Tb₂FeGa₈ [P4/mmm], neutral point defect V_Ga, Ga-rich growth conditions
functional: ML-r2SCAN meta-GGA
formation energy: 1.00 eV